formula & space group & method & remark & result \\
\hline
a-ZrO$_{2}$/Pb$_{3}$W interface & - & ML-r²SCAN & a learned potential made the glass & rigid work of separation 0.32 J m-2 \\
LaYRu$_{2}$S$_{6}$ & C2/m & ML-r²SCAN & - & bulk elastic modulus 85 GPa \\